# Predictions of a model fitted to DFT for materials that may not exist (not first-principles results)

We ran ML-r2SCAN+rVV10 on the Li-Pd-In compound Li$_2$PdIn [F$\bar{4}$3m, no. 216] and found that its density is 6.2 g/cm³.